Ca2La5Sc5Ga12 intermetallic in C2/m, monoclinic
functional: ML-HSE06
estimated bandgap: 0.00 eV

CrTi2Te2 (chromium titanium telluride) in Ibam, orthorhombic
functional: ML-HSE06
estimated bandgap: 0.00 eV

CaZn2Sn6S15 (calcium zinc tin sulfide) in Pmn21, orthorhombic
functional: ML-HSE06
estimated bandgap: 1.89 eV

(FH4)2NaPd(FO2)6 in Fm-3, cubic
functional: ML-HSE06
estimated bandgap: 0.99 eV

MgHf6O12 in Pm
functional: ML-HSE06
estimated bandgap: 1.63 eV

Ag2RhF5 (silver rhodium fluoride) in P4/mmm, tetragonal
functional: ML-HSE06
estimated bandgap: 2.41 eV

Rb3MgTiCl9 (rubidium magnesium titanium chloride) in P1, triclinic
functional: ML-DD-r2SCANH with spin-orbit coupling
estimated bandgap: 5.10 eV

CsAgIn2Cl8 (cesium silver indium chloride) in R-3, rhombohedral
functional: ML-HSE06
estimated bandgap: 3.84 eV

CaAlAsO in P63mc
functional: ML-PBE0
estimated bandgap: 3.38 eV

Mg4GeP4 in P42/nmc
functional: ML-HSE06
estimated bandgap: 0.90 eV

Na2SrThS4 in P2/m
functional: ML-GW (G₀W₀@HSE06)
estimated bandgap: 4.30 eV

ordered Hg0.5Zn0.5S in I-42d, tetragonal
functional: ML-G0W0 with spin-orbit coupling
estimated bandgap: 1.69 eV

HfCrFe2Cu4O12 in P-421m
functional: ML-HSE06
estimated bandgap: 2.08 eV

Cs2RbEuF6 (cesium rubidium europium fluoride) in Fm-3m, cubic
functional: ML-HSE06
estimated bandgap: 5.15 eV

Rb3TeF in Pm-3m
functional: ML-HSE06
estimated bandgap: 3.14 eV

Mg18V17O36 (magnesium vanadium oxide) in P1, triclinic
functional: ML-HSE06
estimated bandgap: 1.96 eV

K2RhO2(O2) in Pbcn
functional: ML-HSE06
estimated bandgap: 1.82 eV

MgThSb2 (magnesium thorium antimonide) in P63/mmc, hexagonal
functional: ML-HSE06
estimated bandgap: 0.35 eV

Sc2(GeO3)3 in P63/m, hexagonal
functional: ML-DD-r2SCANH with spin-orbit coupling
estimated bandgap: 7.68 eV

RbLi2TlOs2Cl12 in Cm, monoclinic
functional: ML-HSE06
estimated bandgap: 1.46 eV

CsYPO4F in P213, cubic
functional: ML-HSEsol
estimated bandgap: 7.11 eV

Cs2Zn3SiAs4 in C222, orthorhombic
functional: ML-HSE06
estimated bandgap: 0.81 eV

Lu15ScTi16O56 (lutetium scandium titanium oxide) in R-3m, rhombohedral
functional: ML-HSE06
estimated bandgap: 4.50 eV

Cd6(SeH)Se5Cl in Pmc21
functional: ML-HSE06+D3
estimated bandgap: 1.84 eV

LiCaRhH6 (lithium calcium rhodium hydride) in F-43m, cubic
functional: ML-HSE06
estimated bandgap: 4.23 eV

Sr2SnTeSe5 in Cmc21, orthorhombic
functional: ML-HSE06
estimated bandgap: 0.00 eV

Sc2Se (scandium selenide) in Pnma, orthorhombic
functional: ML-HSE06
estimated bandgap: 0.00 eV

ZrI2 in P-1
functional: ML-HSE06
estimated bandgap: 0.85 eV

NaAl4In6Te2As9 in P3c1, trigonal
functional: ML-HSE06
estimated bandgap: 0.92 eV

KNiPuTe3 (potassium nickel plutonium telluride) in Cmcm, orthorhombic
functional: ML-HSE06
estimated bandgap: 0.00 eV

Na4Hf5O12 (sodium hafnium oxide) in P-3m1, trigonal
functional: an ML model of an optimally tuned hybrid with spin-orbit coupling
estimated bandgap: 5.64 eV

TlF3 (thallium fluoride) in C2/m, monoclinic
functional: ML-DD-RSH-CAM
estimated bandgap: 6.37 eV